Q: What does ML-r²SCAN with HSE06's shift give for amorphous Ge21In8Se71 (remark: a learned potential made the glass; this method failed a lab check)?
A: The predicted E_Tauc is 1.64 eV.

Task: estimate the ML-r²SCAN with HSE06's shift result for non-crystalline Al0.68K0.27Li0.05O1.18 (remark: a learned potential made the glass; this method failed a lab check).
Answer: predicted E_Tauc 5.07 eV

Task: estimate the ML-r²SCAN with HSE06's shift result for non-crystalline titanium zirconium oxynitride (Zr/(Ti+Zr) = 0.33, N/(N+O) = 0.44) (remark: a learned potential made the glass; this method failed a lab check).
Answer: predicted E_Tauc 2.99 eV

Q: What does ML-r²SCAN with HSE06's shift give for amorphous Al84Sr16 oxide (remark: a learned potential made the glass; this method failed a lab check)?
A: The predicted E_Tauc is 5.44 eV.

Q: What does ML-r²SCAN with HSE06's shift give for non-crystalline Mo0.28S0.72 (remark: a learned potential made the glass; this method failed a lab check)?
A: The predicted E_Tauc is 2.01 eV.

Q: What does ML-r²SCAN with HSE06's shift give for amorphous Ge4Se58Te38 (remark: a learned potential made the glass; this method failed a lab check)?
A: The predicted E_Tauc is 0.84 eV.

Q: What does ML-r²SCAN with HSE06's shift give for non-crystalline Hf0.59Zn0.2Si0.14Zr0.07O1.8 (remark: a learned potential made the glass; this method failed a lab check)?
A: The predicted E_Tauc is 5.35 eV.

Task: estimate the ML-r²SCAN with HSE06's shift result for non-crystalline Sb0.34Te0.18Se0.48 (remark: a learned potential made the glass; this method failed a lab check).
Answer: predicted E_Tauc 1.02 eV

Q: What does ML-r²SCAN with HSE06's shift give for non-crystalline Zr0.54Ta0.3La0.16O2.07 (remark: a learned potential made the glass; this method failed a lab check)?
A: The predicted E_Tauc is 4.96 eV.

Q: What does ML-r²SCAN with HSE06's shift give for amorphous As9Ga8Te83 (remark: a learned potential made the glass; this method failed a lab check)?
A: The predicted E_Tauc is 0.60 eV.

Task: estimate the ML-r²SCAN with HSE06's shift result for amorphous In96Ir4 oxynitride with 41% N (remark: a learned potential made the glass; this method failed a lab check).
Answer: predicted E_Tauc 1.62 eV

Q: What does ML-r²SCAN with HSE06's shift give for non-crystalline Ge0.15Te0.73Se0.12 (remark: a learned potential made the glass; this method failed a lab check)?
A: The predicted E_Tauc is 0.67 eV.

Q: What does ML-r²SCAN with HSE06's shift give for amorphous Ta84Ti16 oxide (remark: a learned potential made the glass; this method failed a lab check)?
A: The predicted E_Tauc is 4.47 eV.

Q: What does ML-r²SCAN with HSE06's shift give for amorphous Sb42Ge27Te25P6 (remark: a learned potential made the glass; this method failed a lab check)?
A: The predicted E_Tauc is 0.27 eV.

Task: estimate the ML-r²SCAN with HSE06's shift result for amorphous Si65Ni18B17 oxynitride with 29% N (remark: a learned potential made the glass; this method failed a lab check).
Answer: predicted E_Tauc 4.51 eV

Q: What does ML-r²SCAN with HSE06's shift give for non-crystalline silicon barium aluminum boron oxynitride (Ba/(Si+Ba+Al+B) = 0.25, Al/(Si+Ba+Al+B) = 0.12, B/(Si+Ba+Al+B) = 0.06, N/(N+O) = 0.13) (remark: a learned potential made the glass; this method failed a lab check)?
A: The predicted E_Tauc is 5.58 eV.

Q: What does ML-r²SCAN with HSE06's shift give for non-crystalline La0.22As0.13Se0.65 (remark: a learned potential made the glass; this method failed a lab check)?
A: The predicted E_Tauc is 1.89 eV.

Task: estimate the ML-r²SCAN with HSE06's shift result for non-crystalline hafnium aluminum oxynitride (Al/(Hf+Al) = 0.32, N/(N+O) = 0.33) (remark: a learned potential made the glass; this method failed a lab check).
Answer: predicted E_Tauc 3.79 eV

Task: estimate the ML-r²SCAN with HSE06's shift result for amorphous P79Co21 oxynitride with 13% N (remark: a learned potential made the glass; this method failed a lab check).
Answer: predicted E_Tauc 5.04 eV

Q: What does ML-r²SCAN with HSE06's shift give for non-crystalline Ta0.94Bi0.06O2.44 (remark: a learned potential made the glass; this method failed a lab check)?
A: The predicted E_Tauc is 4.58 eV.

Task: estimate the ML-r²SCAN with HSE06's shift result for amorphous P74Sc26 oxynitride with 8% N (remark: a learned potential made the glass; this method failed a lab check).
Answer: predicted E_Tauc 5.93 eV

Q: What does ML-r²SCAN with HSE06's shift give for non-crystalline In0.44B0.27Ga0.22W0.07O1.6 (remark: a learned potential made the glass; this method failed a lab check)?
A: The predicted E_Tauc is 3.58 eV.

Task: estimate the ML-r²SCAN with HSE06's shift result for non-crystalline Ti0.49Al0.42Nb0.09O1.84 (remark: a learned potential made the glass; this method failed a lab check).
Answer: predicted E_Tauc 4.15 eV

Q: What does ML-r²SCAN with HSE06's shift give for non-crystalline Si0.3As0.3Te0.22S0.18 (remark: a learned potential made the glass; this method failed a lab check)?
A: The predicted E_Tauc is 1.34 eV.